La2Mn7Cu8MoO19 (Cm) by ML-r2SCAN+U -> bulk modulus B0 122 GPa
Re(0001) bonded to Ti2N(101) (anti-rutile structure) by ML-r2SCAN+rVV10 (remark: this method failed a lab check) -> work of separation W_sep 3.71 J/m²